# Machine-learning estimates for real and hypothetical materials

Ba4Sn3O10 (Cmce) by ML-r2SCAN+U and HSE06 => optical permittivity ε_opt 3.7
amorphous Zn75Zr18Rh7 oxynitride with 50% N by ML-r2SCAN with HSE06's shift (remark: a learned potential made the glass; this method failed a lab check) => predicted E_Tauc 2.3 eV
cubic Ti3Ru3C (No. 227) by ML-r2SCAN => ΔHf -0.6 eV per atom
orthorhombic AgZrSbS3 (No. 19), Zr_Sb defect by ML-HSE06 (remark: further charges may be stable) => (0/−1) defect level above the top of the valence band 1.2 eV
Si0.6875Ge0.3125/Si0.15625Ge0.84375 heterojunction, strained to Si0.75Ge0.25 (001) by ML-HSE06+SOC (remark: this method failed a lab check) => hole barrier from the first layer into the second layer -0.6 eV
amorphous Si77Se23 oxide by ML-r2SCAN (remark: a learned potential made the glass) => zero-frequency dielectric constant 4.5
orthorhombic Ag5Au6Zn (No. 65) by ML-r2SCAN => ρ(300 K) 4.5 μΩ cm
HfSe2 (P-3m1), interstitial Hf by ML-HSE06 (remark: further charges may be stable) => (+1/0) defect level above the top of the valence band 1.1 eV
R3m NiS(02-21) on Fd-3m Sn(110) by ML-r2SCAN+rVV10 with HSE06 band edges (remark: this method failed a lab check) => ΦBn 0.2 eV
cubic Ta4Ni2O (No. 227) by ML-r2SCAN => predicted energy band gap 0.0 eV
a-Te0.61Bi0.21Nb0.18O1.985 by ML-r2SCAN+rVV10 (remark: a learned potential made the glass) => Young's modulus (Y) 48 GPa
OsBr homobilayer by ML-r2SCAN+rVV10 (remark: this method failed a lab check) => work of adhesion 0.30 J m-2